MnGa2Si3 (Cmmm) was studied in ML-DFT-PBEsol, where its incompressibility equals 119 GPa. Within ML-r2SCAN+rVV10, ZnO (112̄0) covered by Ta₂Si (101) (remark: this method failed a lab check) is found to have a W_sep of 2.56 J/m^2. Within ML-r2SCAN+rVV10, a-TaBaTiOx (Ta:Ba:Ti = 78:15:7) (remark: a learned potential made the glass) is found to have a Young's modulus of 81 GPa. Within ML-r2SCAN+rVV10, the Ga_Cd + Cd_Ga antisite pair in CdGa₄P₄Se (R3m) (charge: 0) is found to have a formation energy of a pair of neighbouring anti-site defects of 0.15 eV. F in Ti at 850 K was studied in ML-DFT-r2SCAN, where its Gibbs free energy of grain boundary segregation equals -0.15 eV. Within ML-r2SCANh, a neutral O vacancy in Bi4W2SeO15 (C2/c) (O-rich) is found to have an E_form of 1.28 eV. K on Sr's site in Sr3CaTi4O12 (Pm) (in the growth that favours it most) was studied in ML-r2SCAN with HSE06 band edges (remark: further charges may be stable), where its E_form (EF at midgap) equals 0.48 eV. the PbSe (100)/BaCeO₃ (001) interface was studied in ML-r2SCAN+rVV10 with HSE06 band edges, where its barrier height for holes going from PbSe to BaCeO₃ equals 2.37 eV. Within ML-r2SCAN+rVV10, TiOS (P2₁/m) is found to have a valence-band hole effective mass of 0.60 m_0. Within ML-DFT-r2SCAN, Lu9Cu4Ge2Te18 (P-1) is found to have an estimated band gap of 0.00 eV. Gold diffusion via vacancies in SrYAuS₃ (P2₁/m) (ion charge: 2, path: the easiest) was studied in ML-HSE06 on a learned potential's paths, where its migration energy equals 0.96 eV. Y₂MgGeO₆ (R3̄) was studied in ML-DFT-PBEsol, where its ΔEf equals -2.92 eV atom⁻¹. Within ML-DFT-r2SCAN, GdCo₄Hg₄ (P4₂/nmc) is found to have a modulus of elasticity in shear of 24.4 GPa. Pmmn CrSBr(001) on Fm-3m PbSe(110), fit 3 was studied in ML-r2SCAN+rVV10 with HSE06 band edges, where its barrier height for holes going from CrSBr to PbSe equals -1.72 eV. Within ML-DFT-r2SCAN, the (110) surface of Cr2Mo3O12 (Pbcn) is found to have an E_vac − E_VBM of 7.42 eV. Within ML-DFT-r2SCAN, the (102̄) facet of BaMo₂O₇ (P2₁) (from the bulk band edges) is found to have an E_vac − E_VBM of 7.91 eV. a-Al₀.₆₉Ge₀.₃₁Ox was studied in ML-DFT-r2SCAN (remark: a learned potential made the glass), where its ε(0) equals 8.8. Within ML-DD-RSH-CAM, oxygen-site nitrogen in Ca₂(Se₂O₅)(SeO₃) (P1̄) (remark: further charges may be stable) is found to have a (-1/0) thermodynamic transition level above the valence band edge of 3.43 eV. BaMgTi₂Al₂ (P6₃/mmc) was studied in ML-DFT-r2SCAN, where its ΔEf equals -0.11 eV atom⁻¹. The (0001) facet of Bi₂Sn₃Se₆ (R3̄m) was studied in ML-BEEF-vdW, on RPBE's structures, where its BEEF-vdW hydrogen adsorption energy E_ads equals 1.13 eV. BeAl₂SiO₆ (P1̄) was studied in ML-DFT-HSE06, where its electronic dielectric constant equals 2.91. Within ML-r2SCAN+D3, amorphous As55Si5Se28S12 (remark: a learned potential made the glass) is found to have an energy of formation of -0.03 eV atom⁻¹. Within ML-r2SCAN+U, Ni₈Rh₁₅ZrO₃₂ (P1) is found to have a modulus of elasticity in shear of 57 GPa. Within ML-DFT-r2SCAN, NbZn₄CdTc₃ (Cmmm) is found to have an incompressibility of 155 GPa. Within ML-DFT-r2SCAN, BaZn₁₁Ga (C2/m) is found to have an estimated band gap of 0.00 eV. a-Ga–As–S (24 at.% Ga, 11 at.% As and 65 at.% S) was studied in ML-r2SCAN+D3 (remark: a learned potential made the glass), where its estimated band gap excluding tail states equals 1.93 eV. The (11-20) surface of ScZrVNi3 (R3m) was studied in ML-RPBE, where its OH adsorption energy using the revised PBE functional of Hammer, Hansen and Nørskov equals -1.97 eV. Within ML-DFT-HSE06, BaSrCaWO₆ (P222) is found to have an electronic dielectric constant of 3.86. Within an ML model of a learned potential, a-La₀.₆₅Al₀.₂₁Si₀.₁₄Ox is found to have a mass per unit volume of 5.21 g/cm3. Hg₂GeSe (Pmn2₁) was studied in ML-r2SCAN+rVV10, where its ωp equals 1.54 eV. a-As–Se (57 at.% As and 43 at.% Se) was studied in ML-r2SCAN+D3 (remark: a learned potential made the glass), where its energy of formation equals 0.03 eV atom⁻¹. Within ML-DFT-r2SCAN, Ag₆GeO₄(SO₄) (I4₁/amd) is found to have an ωp of 0.27 eV.